Estimates for ideal, clean interfaces

With ML-r2SCAN+rVV10, we obtain for TiAl(101) on top of V-terminated V3Si(001) (A15 structure) (remark: this method has passed no lab check, and failed one on pairs that react) a W_sep of 3.82 J m⁻².

Calculations on the Fd-3m Bi2Ru2O7(100)/Cmcm NiB(110) interface with ML-r2SCAN+rVV10 yield a W_sep of 1.88 J m⁻².

Calculations on CoAl(110) on top of HfC(001) (rock salt structure) with ML-r2SCAN+rVV10 (remark: this method has passed no lab check, and failed one on pairs that react) yield a W_sep of 2.67 J m⁻².

Calculations on the Pnma Ru4Si3(001)/I-42d AgGaS2(110) interface with ML-r2SCAN+rVV10 (remark: this method failed a lab check: work of separation) yield a W_sep of 1.81 J m⁻².

Calculations on the P-31c Ti3O(10-11)/I4/mmm BaO2(110) interface with ML-r2SCAN+rVV10 (remark: this method failed a lab check: work of separation) yield a W_sep of 5.96 J m⁻².

With ML-r2SCAN+rVV10, we obtain for Au(111) on Mo-ended SrMoO3(001) (cubic perovskite structure) (remark: this method has passed no lab check, and failed one on pairs that react) a W_sep of 1.59 J m⁻².

Calculations on the P4/nmm PrOI(001)/R-3m CuCrO2(1-102) interface with ML-r2SCAN+rVV10 yield a W_sep of 0.35 J m⁻².

Calculations on the P6_3/mmc Co(10-11)/P-6m2 ZrTe(11-20) interface with ML-r2SCAN+rVV10 yield a W_sep of 2.52 J m⁻².

Calculations on the Pnma FeB(001)/Pm-3m YMg(100) interface with ML-r2SCAN+rVV10 yield a W_sep of 2.65 J m⁻².

Calculations on the R-3m PdCoO2(0001)/I-42d CdSnP2(110) interface with ML-r2SCAN+rVV10 (remark: this method failed a lab check: work of separation) yield a W_sep of 3.27 J m⁻².

Calculations on Immm V3B4(001) on I-42d CuGaS2(110) with ML-r2SCAN+rVV10 (remark: this method failed a lab check: work of separation) yield a W_sep of 2.51 J m⁻².

With ML-r2SCAN+rVV10, we obtain for the Fm-3m YSe(100)/P6_3/mmc Zr2InN(0001) interface a W_sep of 1.86 J m⁻².

With ML-r2SCAN+rVV10, we obtain for the C2/m NbTe2(10-1)/Fm-3m Ag(110) interface a W_sep of 0.77 J m⁻².

With ML-r2SCAN+rVV10, we obtain for the Pm-3m Ni3Si(110)/Im-3m Ta(100) interface a W_sep of 5.89 J m⁻².

With ML-r2SCAN+rVV10, we obtain for the Pmn2_1 Ag3PS4(100)/Pnma SnS(100) interface a W_sep of 0.39 J m⁻².

Calculations on the R-3m SnSb2Te4(0001)/R-3m KLaS2(0001) interface with ML-r2SCAN+rVV10 yield a W_sep of 0.29 J m⁻².

Calculations on the R-3m PdCoO2(0001)/Ibam SiS2(010) interface with ML-r2SCAN+rVV10 (remark: this method failed a lab check: work of separation) yield a W_sep of 1.98 J m⁻².

With ML-r2SCAN+rVV10, we obtain for the I4/m Nb5Te4(110)/I4/mmm TiGa3(001) interface a W_sep of 1.58 J m⁻².

Calculations on the Fm-3m Rh(100)/I4/mmm Sr4P2O(101) interface with ML-r2SCAN+rVV10 (remark: this method failed a lab check: work of separation) yield a W_sep of 2.5 J m⁻².

Calculations on the Cmcm YGe3(010)/Cmmm BiTi8O7(010) interface with ML-r2SCAN+rVV10 yield a W_sep of 2.05 J m⁻².

Calculations on the Pm-3m CoGa(110)/Pnma Cr3C(010) interface with ML-r2SCAN+rVV10 yield a W_sep of 4.68 J m⁻².

Calculations on the C2/m Ta2Te3(20-1)/Cmcm Y3Ge4(001) interface with ML-r2SCAN+rVV10 yield a W_sep of 0.92 J m⁻².

With ML-r2SCAN+rVV10, we obtain for the I4/mcm Hf2Si(001)/Pm-3m AuZn(110) interface a W_sep of 3.72 J m⁻².

Calculations on the P6_3/mmc ScAl3C3(0001)/Fm-3m Na2O(111) interface with ML-r2SCAN+rVV10 yield a W_sep of 2.19 J m⁻².